A fitted model's guesses for possibly hypothetical materials

crystal, functional, remark, work per unit area to separate the interface without relaxation [J/m^2]
"TlIn in contact with a-HfO₂, with 2 O/nm² at the interface", ML-r²SCAN, a learned potential made the glass, 1.66
crystalline Ni3Mo on amorphous ZrO2 with 4.5 O/nm² between them, ML-r²SCAN, a learned potential made the glass, 2.95
Ti₃Ag in contact with a-SiO₂, ML-r²SCAN, a learned potential made the glass, 1.57
"HfSi in contact with a-HfO₂, with 7 O/nm² at the interface", ML-r²SCAN, a learned potential made the glass, 3.26
"crystalline Fe₃WN₄ in contact with a-HfO₂, with 7 O/nm² at the interface", ML-r²SCAN, a learned potential made the glass, 3.37
Co₃In in contact with a-SiO₂, ML-r²SCAN, a learned potential made the glass, 0.16
"Re₃Bi in contact with a-HfO₂, with 7 O/nm² at the interface", ML-r²SCAN, a learned potential made the glass, 1.78
crystalline Mo₃MnC₄ in contact with a-Al₂O₃, ML-r²SCAN, a learned potential made the glass, 0.89
crystalline W3TiC4 on amorphous ZrO2, ML-r²SCAN, a learned potential made the glass, 1.69
TlSr in contact with a-Al₂O₃, ML-r²SCAN, a learned potential made the glass, 1.83
"crystalline Hf in contact with a-HfSiO₄, with 2 O/nm² at the interface", ML-r²SCAN, a learned potential made the glass, 2.69
"crystalline PtMoN₂ in contact with a-ZrO₂, with 7 O/nm² at the interface", ML-r²SCAN, a learned potential made the glass, 3.25
largely disordered ZnZr in contact with a-HfSiO₄, ML-r²SCAN, a learned potential made the glass, 2.49
crystalline WAlN₂ in contact with a-SiO₂, ML-r²SCAN, a learned potential made the glass, 1.61
crystalline Ba₃AlC₄ in contact with a-Al₂O₃, ML-r²SCAN, a learned potential made the glass, 2.03
crystalline Nb3AlN4 on amorphous Al2O3 with 4.5 O/nm² between them, ML-r²SCAN, a learned potential made the glass, 4.29
MoRu in contact with a-HfO₂, ML-r²SCAN, a learned potential made the glass, 2.53
Ag₃Tc in contact with a-HfO₂, ML-r²SCAN, a learned potential made the glass, 0.63
MnNb in contact with a-SiO₂, ML-r²SCAN, a learned potential made the glass, 1.95
SrTl on amorphous HfO2 with 7 O/nm² between them, ML-r²SCAN, a learned potential made the glass, 3.12
HfTi in contact with a-Al₂O₃, ML-r²SCAN, a learned potential made the glass, 4.12
Re₃Ru in contact with a-Al₂O₃, ML-r²SCAN, a learned potential made the glass, 1.93
largely disordered CuTi on amorphous ZrO2, ML-r²SCAN, a learned potential made the glass, 4.10
Cr₃Si in contact with a-ZrO₂, ML-r²SCAN, a learned potential made the glass, 2.45
"crystalline Zr₃Pt in contact with a-HfO₂, with 7 O/nm² at the interface", ML-r²SCAN, a learned potential made the glass, 3.58
largely disordered Al₃Cu in contact with a-ZrO₂, ML-r²SCAN, a learned potential made the glass, 2.17
crystalline Rh₃Ru in contact with a-ZrO₂, ML-r²SCAN, a learned potential made the glass, 1.48
AgHf on amorphous HfO2 with 2 O/nm² between them, ML-r²SCAN, a learned potential made the glass, 3.26
Zn₃Co in contact with a-SiO₂, ML-r²SCAN, a learned potential made the glass, 0.15
crystalline Pd₃Zr in contact with a-HfO₂, ML-r²SCAN, a learned potential made the glass, 2.97
Pd3Ba on amorphous ZrO2 with 4.5 O/nm² between them, ML-r²SCAN, a learned potential made the glass, 2.69
Hf in contact with a-SiO₂, ML-r²SCAN, a learned potential made the glass, 3.22